Properties predicted by machine learning for known or invented materials (not calculations).

[ML-r²SCAN+U] copper zinc platinum oxide Cu5ZnPt2O8 in Cmmm, #65: hole mass = 2.18 m_e
[ML-r²SCAN+rVV10] cesium rubidium yttrium chloride Cs2RbYCl6 in Fm-3m, #225: hole mass = 3.2 m_e
[ML-r²SCAN+U] O10 P2 V5 in P-1, #2: hole mass = 16.1 m_e
[ML-DFT (r2SCAN)] zinc manganese aluminum oxide Zn8MnAl15O32 in C2/m, #12: hole mass = 14.3 m_e
[ML-DFT (r2SCAN)] B2 O6 Pb2 Sr1 in R-3m, #166: hole mass = 2.71 m_e
[ML-DFT (r2SCAN)] beryllium gallium nitride BeGa2N2 in P3m1, #156: hole mass = 0.62 m_e
[ML-r²SCAN+rVV10] C21H28Cl6O3 in P1: hole mass = 16.1 m_e
[ML-r²SCAN+rVV10] CsGaTe2 in P-1: hole mass = 1.30 m_e
[ML-r²SCAN+rVV10] PtB2S4O16 in P-1: hole mass = 20.8 m_e
[ML-r²SCAN+rVV10] Si7H15C8ClO5 in P2_1, #4: hole mass = 7.7 m_e
[ML-r²SCAN+rVV10] Na6Li4Bi5Cl25 in R3: hole mass = 4.9 m_e
[ML-r²SCAN+rVV10] C7H8BrNO in P-1, #2: hole mass = 6.2 m_e